Estimates, from a fitted model

For each compound: ML-estimated average atomic volume [Å³]; ML-estimated Debye temperature Θ_D [K]; ML-estimated bulk modulus [GPa]; ML-estimated point of fusion [kelvin]
CuH5C5ClBrN2 12.62 244 14 540
Ti2LaH11 8.22 509 58 910
CuPO 14.07 341 70 1000
WI3 34.8 112 16 860
Li2CdGe7Te7Se3 26.1 201 33 840
CeSeF 20.5 296 90 2000
Ba3Ta2Zn0.9Cd0.1O9 13.80 348 140 2100
cubic dipotassium diselenide (Pm-3m) 35.6 187 18 880
Fe2K5NdN12O24 13.36 286 34 670
H10FeSBr5N2 14.98 208 17 510
RbCoH3C3O6 13.03 300 27 660
Bi4Mo2F5 19.77 155 47 860
Ti3B2NiN 10.26 730 240 2300
ReZnIn2O6 11.69 389 180 1600
Ag19Mo2O9F10 14.74 171 71 850
ErTe2ClO5 16.72 244 43 1100